ML estimates for possibly hypothetical materials:

Calculations on Ge/Si0.9375Sn0.0625 (substrate: Si0.5625Ge0.4375(001)) with ML-HSE06 + spin-orbit coupling (remark: this method failed a lab check) yield a conduction band offset E_c(Si0.9375Sn0.0625) − E_c(Ge) of -0.5 eV.

With ML-HSE06 + spin-orbit coupling, we obtain for AlAs0.875P0.125/Al0.625Ga0.375Sb (substrate: GaAs(001)) (remark: this method failed a lab check) a conduction band offset E_c(Al0.625Ga0.375Sb) − E_c(AlAs0.875P0.125) of 0.0 eV.